ML-r2SCAN gives AuN5 (P21/m, monoclinic) (for T = 300 K) a frequency below which heat is carried (90%) of 191 cm-1.
ML-r2SCAN predicts that ScPt2Au (I4/mmm) has an interband ε2 (1 eV) of 14.1.
ML-r2SCAN predicts that BaPdAlN (P4/nmm) has an elastic constant (C12) of 59 GPa.
ML-r2SCAN predicts that Re4Zr9P (P63/mmc, hexagonal) has a density of 9.4 g/cm³.